# Machine-learning estimates for known or invented materials

(0001)-oriented CaAl2Sb2O7 surface (space group R32) | ML-r2SCAN+rVV10 | ionisation energy 5.36 eV